formula & method & Schottky barrier to the conduction band [eV] \\
\hline
Pd (001) deposited on wurtzite-type AlN (11−20) & ML-r2SCAN+rVV10 with HSE06 band edges & 3.5 \\